Predictions of a model fitted to DFT (not first-principles results).

Formula & Symmetry & Functional & Rigidity modulus [GPa] \\
\hline
PdTi₁₁O₂₄ & C222, No. 21 & ML-r²SCAN+U & 60 \\
TiNbSbO6 & Cc & ML-r²SCAN+U & 63 \\
PdSi₄Se₈ & P4̄, No. 81 & ML-r²SCAN+rVV10 & 15.1 \\
Ca2GeN2 & C2/m & ML-r2SCAN meta-GGA & 50 \\
ZnGa₂TiO₆ & Cm, No. 8 & ML-r2SCAN meta-GGA & 60 \\
SrZrPd₂Sb₂ & P3̄m1, No. 164 & ML-r2SCAN meta-GGA & 30.6 \\
CoRh₂Te₄ & P1, No. 1 & ML-r2SCAN meta-GGA & 40.8 \\
CaPd3B & R3m & ML-r2SCAN meta-GGA & 35.0 \\
Y₄InSeS₂ & P2/m, No. 10 & ML-r2SCAN meta-GGA & 43.8 \\
CsTi4S8 & P42/mnm & ML-r2SCAN meta-GGA & 17.8 \\
K₃Cu₃W₂S₈ & C2/m, No. 12 & ML-r²SCAN+rVV10 & 10.7 \\
Ti₄InAlC₂ & Pmm2, No. 25 & ML-r2SCAN meta-GGA & 106 \\
SrNi₂Ga₅ & Immm, No. 71 & ML-r2SCAN meta-GGA & 50 \\
CaPd₃ & Pm3̄m, No. 221 & ML-r2SCAN meta-GGA & 34.5 \\
Fr₅InTe₄ & C2, No. 5 & ML-r²SCAN+rVV10 & 3.71 \\
HfCuGa & Cmmm & ML-r2SCAN meta-GGA & 78 \\